According to ML-r2SCAN and HSE06, CsAuGe2Cl6 (Cm) has a static dielectric constant ε0 of 6.7.